Estimated by a model fitted to DFT

Compound	Symmetry	System	Theory	Migration barrier [eV]
monoclinic zirconium(IV) oxide	P21/c	Co interstitial migration, q=+2	ML-predicted r²SCAN	3.14